According to ML-r2SCAN+rVV10, Ni₇PdGe₈ (#15) has a shear modulus of elasticity of 69 GPa.
At the ML-r2SCAN+rVV10 level, SrDyGeO4 (P-1) shows a shear modulus of elasticity of 45.9 GPa.
According to ML-DFT-LDA, La₆Cu₂GeP₁₁Rh₁₀ (#12) has a shear modulus of elasticity of 69 GPa.
At the ML-r2SCAN+rVV10 level, O₁₀H₁₄ (#6) shows a shear modulus of elasticity of 11.9 GPa.
At the ML-r2SCAN+rVV10 level, BaGa₂Sb₂ (#166) shows a shear modulus of elasticity of 28.6 GPa.
According to ML-r2SCAN+rVV10, Cs₃₆TcTe₁₇Se₁₈ (#3) has a shear modulus of elasticity of 6.5 GPa.
At the ML-r²SCAN level, Ca₄Ge₃SnSi₄O₂₀ (#2) shows a shear modulus of elasticity of 65 GPa.
At the ML-r2SCAN+rVV10 level, La₂P₂Se₆ (#1) shows a shear modulus of elasticity of 15.6 GPa.